Estimated by a model fitted to DFT

With ML-estimated r2SCAN+rVV10, we obtain for P63/mmc Na3Sb(0001) on I-42d CaGeN2(101) a work of separation (WoS) of 1.2 J/m^2.